# Surrogate-model predictions for known or invented materials (not calculations)

ML-r2SCAN meta-GGA predicts that Hf4Cd2S in P-62m has a characteristic Debye temperature Θ of 259 K.

ML-r2SCAN meta-GGA predicts that palladium(II) selenide (PdSe) in P42/mmc has a characteristic Debye temperature Θ of 175 K.

ML-r2SCAN meta-GGA gives NiPt5Ga2 in Pbam a characteristic Debye temperature Θ of 302 K.

ML-r2SCAN meta-GGA predicts that YSc3Ir2 in Pmc21 has a characteristic Debye temperature Θ of 190 K.

ML-r2SCAN+rVV10 predicts that Y5RhS4 in P2/m has a characteristic Debye temperature Θ of 360 K.

ML-r2SCAN+U predicts that Ca2CrTaO6 in P21/c has a characteristic Debye temperature Θ of 625 K.

ML-r2SCAN meta-GGA predicts that Dy3Ho2Ag5Ge5 in I-4 has a characteristic Debye temperature Θ of 275 K.

ML-r2SCAN meta-GGA gives Zn6Bi2P in Fm-3m a characteristic Debye temperature Θ of 143 K.